# Values estimated by a neural network for real and hypothetical materials (not first-principles results)

[ML-r2SCAN] a-SiO₂/a-HfO₂ heterostructure with a ternary oxide interlayer of 50 cation% Tb and 50 cation% Eu (remark: a learned potential made the glass; this method failed a lab check; the HfO2 is largely crystalline): ΔVth = -0.423 V
[ML-r²SCAN+rVV10] SnP₂S₆F₂ in P-1: hole effective mass mh* = 1.89 m_e